Estimated by a model fitted to DFT

When the Fe_Al-Si_Al complex in α-Al2O3 is calculated with ML-predicted HSE06 (remark: shallow levels aren't counted), the +3/+2 level, VBM-referenced is 0.06 eV.